Estimated by a model fitted to DFT

4H-SiC, C vacancy defect neighboring Na at an interstitial site; ML-DFT-HSE06; complex binding energy (Fermi energy at mid-gap, energy cost of separating the pair) 0.81 eV
beta-Ga2O3 (C2/m), Al on Ga's site next to Fe on Ga's site; ML-predicted DFT-HSE06; complex binding energy (Al(Ga)⁰ + Fe(Ga)⁻ → (Al(Ga)-Fe(Ga))⁻, energy cost of separating the pair) 0.01 eV
m-HfO2, N substituting for O neighboring Ni at an interstitial site; ML-DFT-HSE06; complex binding energy (N(O)³⁺ + Ni(i)²⁺ → (N(O)-Ni(i))⁵⁺, energy cost of separating the pair) -0.75 eV
α-GaN, Ag substituting for Ga neighboring La substituting for Ga; estimated DFT-HSE06; complex binding energy (Ag(Ga)⁺ + La(Ga)⁰ → (Ag(Ga)-La(Ga))⁺, energy cost of separating the pair) 0.38 eV
diamond cubic Si (Fd-3m), interstitial C next to interstitial Co; estimated DFT-HSE06; complex binding energy (Fermi energy at the valence band edge, energy cost of separating the pair) 0.66 eV
monoclinic ZrO2 (P21/c), Ta on Zr's site next to Zn on Zr's site; ML-DFT-HSE06; complex binding energy (Fermi energy at the conduction band edge, energy cost of separating the pair) 0.16 eV